# Surrogate-model predictions for possibly hypothetical materials

Within ML-r²SCAN+U and HSE06, CaMnO12TiV3 [Cc] is found to have a static εr of 16.

La2Y3Zr6P15Pd4 [P-4] was studied in ML-r²SCAN, where its E_form equals -1.3 eV atom⁻¹.

Within ML-r²SCAN+rVV10 with HSE06 band edges, a scandium substitutional on magnesium in As2Ba2Mg [Cmc2_1] (remark: further charges may be stable) is found to have a (+/0) donor level above the valence band of 1.5 eV.

the Ca0.5Sr0.5SnO3/BiIn0.75Sc0.25O3 heterojunction, coherently strained to (001)-oriented YScO3 was studied in an ML model of a dielectric-dependent hybrid + spin-orbit coupling (remark: this method failed a lab check), where its valence band offset ΔEv (positive if lower in BiSc0.25In0.75O3) equals -1.7 eV.

Within ML-RPBE, CaNTh3 (010) [Cmcm] is found to have a RPBE adsorption energy of H of -0.6 eV.

Within ML-r²SCAN with HSE06 band edges, a NbCrN contact to GaN(0001) (remark: this method failed a lab check) is found to have a ΦBn of 0.7 eV.

Ru as a dilute alloying solute in body-centered tetragonal In was studied in ML-r²SCAN, where its solution energy relative to the elemental solute equals 1.3 eV.

Within ML-r²SCAN, Sc2RhGe [P4/mmm] is found to have a bulk modulus of 115 GPa.

Within ML-r²SCAN, the crystalline V3Ag/ZrO2 interface (remark: a learned potential made the glass) is found to have a work of adhesion Wad for rigid separation of 3.3 J/m².

A lithium substitutional on calcium in CaSe [Fm-3m] was studied in ML-r²SCAN+rVV10 with HSE06 band edges (remark: further charges may be stable), where its (+/0) donor level above the valence band equals 0.0 eV.

Within ML-HSE06 + spin-orbit coupling, the Ge0.875Si0.125/ZnSe heterojunction, coherently strained to (001)-oriented Si0.75Ge0.25 (remark: this method failed a lab check) is found to have a conduction band offset ΔEc (positive if lower in Si0.125Ge0.875) of 0.0 eV.

Within ML-r²SCAN+rVV10, a ZrTe2 contact to ML PbI2 is found to have a work of adhesion W_adh for rigid separation of 0.2 J/m².

Within ML-r²SCAN, La6AgAl2 [Immm] is found to have an estimated band-gap energy of 0.0 eV.

Within ML-r²SCAN, Co5Ga6Ge9Pt12Y6 [Amm2] is found to have a plasma energy of 2.3 eV.

a-SiCaYOxNy (Si:Ca:Y = 64:18:18, O:N = 84:16) was studied in ML-r²SCAN (remark: a learned potential made the glass), where its low-frequency dielectric constant equals 9.

Within ML-r²SCAN on a learned potential's paths, erbium vacancy migration in B3Co7Er2 [P6/mmm] (path: the easiest) is found to have a migration barrier Em of 2.1 eV.